Surrogate-model predictions

surrogate r2SCAN+rVV10 run on cubic RhSi(110) grown on β-Ta2N(0001) finished: separation work = 4.49 J/m²
surrogate r2SCAN+rVV10 run on hexagonal Zr5Si3(10-11) grown on trigonal TiTe2(0001) finished: separation work = 1.68 J/m²
surrogate r2SCAN+rVV10 run on hexagonal LaCu2(10-11) grown on tetragonal TaMoN(001) finished: separation work = 1.74 J/m²
surrogate r2SCAN+rVV10 run on BaO-terminated BaTiO3(001)–In(101) interface (remark: this method failed a lab check: a work of adhesion's change between two substrates) finished: ideal work of separation (W_sep) = 0.49 J/m²
surrogate r2SCAN+rVV10 run on hexagonal ZrNi3(0001) grown on cubic LaRu2(111) finished: separation work = 3.44 J/m²
surrogate r2SCAN+rVV10 run on cubic NiMnSb(111) grown on cubic ZnSe(111)A (remark: this method failed a lab check: work of separation) finished: separation work = 1.82 J/m²
surrogate r2SCAN+rVV10 run on ε-Cu15Si4(110) grown on fcc Co(110) finished: separation work = 4 J/m²
surrogate r2SCAN+rVV10 run on rutile IrO2(110) grown on orthorhombic Ba2PdF6(100) (remark: this method failed a lab check: work of separation) finished: separation work = 2.2 J/m²
surrogate r2SCAN+rVV10 run on P6222 TaGe2(0001) on P6/mmm LaGa2(0001) finished: separation work = 2.66 J/m²
surrogate r2SCAN+rVV10 run on fcc Ag(100) grown on marcasite-type CuSe2(010) finished: separation work = 1.1 J/m²
surrogate r2SCAN+rVV10 run on P-6m2 NbN(10-12) on Pm-3m YPd3(111) finished: separation work = 3.26 J/m²
surrogate r2SCAN+rVV10 run on brownmillerite Ba2In2O5(100) grown on cubic PbS(110) finished: separation work = 1.86 J/m²